{"formula": "monolayer SnO in contact with Ti2CCl2", "xc": "ML-r²SCAN+rVV10", "unrelaxed work of separation W_sep [J m⁻²]": 0.19}
{"formula": "InSbS4", "sg": "Imma", "case": "(121) face, from the bulk band edges", "xc": "ML-hybrid DFT (HSE06)", "E_vac − E_VBM [eV]": 6.78}